Machine-learning estimates, not calculations

Compound & Theory & Remark & Work of separation [J/m2] \\
\hline
Fd-3m NdPt2(111) on R-3m NaYS2(10-14) & ML-predicted r2SCAN+rVV10 & this method failed a lab check: work of separation & 1.23 \\